amorphous Si62Fe32Zr6 oxynitride with 23% N | ML-r2SCAN with HSE06's shift (remark: a learned potential made the glass; this method failed a lab check) | estimated Tauc gap: 4.10 eV
SiO₂–Ga₂O₃–La₂O₃–CaO glass (61.6 mol% SiO₂, 16.4 mol% Ga₂O₃, 9.4 mol% La₂O₃, 12.6 mol% CaO) | ML-r2SCAN with HSE06's shift (remark: a learned potential made the glass; this method failed a lab check) | estimated Tauc gap: 5.88 eV